Estimated by a model fitted to DFT

| compound | theory | remark | work of separation W_sep [J/m2] |
|---|---|---|---|
| P4/mmm FePt(001) on P213 FeSi(100) | ML-predicted r²SCAN+rVV10 | this method failed a lab check: work of separation | 4.23 |
| cubic Ta(110)/rhombohedral Ni3C(11-23) stack | ML-predicted r²SCAN+rVV10 | - | 5.43 |
| cubic Ni3Si(100)/tetragonal Mo5Si3(100) stack | ML-predicted r²SCAN+rVV10 | - | 5.05 |
| hexagonal Os(0001)/tetragonal SrGa4(101) stack | ML-predicted r²SCAN+rVV10 | - | 3.43 |
| cubic ScAl3(111)/orthorhombic Zr3AlN(001) stack | ML-predicted r²SCAN+rVV10 | - | 2.54 |
| hexagonal Ti2InN(0001)/hexagonal HfB2(10-11) stack | ML-predicted r²SCAN+rVV10 | - | 4.28 |
| cubic Co2FeAl(100)/cubic Co2MnAl(111) stack | ML-predicted r²SCAN+rVV10 | - | 5.05 |
| R-3m Bi2Se3(0001) on Fm-3m Cs2PbCl6(111) | ML-predicted r²SCAN+rVV10 | - | 0.2 |
| orthorhombic TiGe2(001)/cubic Fe(100) stack | ML-predicted r²SCAN+rVV10 | - | 3.78 |
| P-31c Ti6O(10-10) on R-3m MgCN2(01-12) | ML-predicted r²SCAN+rVV10 | this method failed a lab check: work of separation | 1.32 |
| Fe(110) on ZrO2(110) (polar orthorhombic hafnia structure) | ML-predicted r²SCAN+rVV10 | this method failed a lab check: a work of adhesion's change between two substrates | 2.13 |
| Pm-3m ScPt(111) on I222 Ag2BaSnS4(010) | ML-predicted r²SCAN+rVV10 | this method failed a lab check: work of separation | 1.74 |